Surrogate-model predictions

According to ML-predicted r2SCAN, Seᵢ migration in ordered ferroelectric HZO in Pc, #7 (neutral charge state) has a migration barrier of 0.96 eV.
According to estimated r2SCAN, Wᵢ migration in ZnSe (zinc selenide) (1+ charge state) has a migration barrier of 0.96 eV.
At the surrogate HSE06 level, Tiᵢ migration in bulk 2H-tungsten diselenide in P6₃/mmc, #194 (1+ charge state) shows a migration barrier of 1.62 eV.
According to ML-predicted HSE06, Mnᵢ migration in GaN (gallium nitride) (4+ charge state) has a migration barrier of 1.95 eV.
At the surrogate r2SCAN level, diffusion of the Sc_Si-V_Si complex in 3C-silicon carbide in F4̄3m, #216 (3+ charge state) shows a migration barrier of 4.52 eV.
According to ML-predicted r2SCAN, Ptᵢ migration in CdTe (cadmium telluride) (2+ charge state) has a migration barrier of 0.78 eV.
According to ML-predicted r2SCAN, Mnᵢ migration in corundum alumina in R3̄c, #167 (neutral charge state) has a migration barrier of 2.36 eV.
At the surrogate r2SCAN level, Agᵢ migration in ordered zinc-blende SiGe in F4̄3m, #216 (neutral charge state) shows a migration barrier of 0.48 eV.